ML estimates for known or invented materials:

ML-DFT-HSE06 run on Al2ClH21O3Si12 (space group P-1) finished: predicted band gap with spin-orbit coupling = 3.84 eV
ML-r2SCAN+rVV10 run on Rb3CaY3Te7 (space group R3m) finished: cohesive energy = 4.20 eV/atom
ML-r2SCAN and HSE06 run on Os2SeSi2Te (space group P21) finished: largest thickness coupling k2 = 0.33 %
ML-DFT-r2SCAN run on Ag2PtS4Sn (space group I-42m) finished: formation energy with spin-orbit coupling = -0.24 eV/atom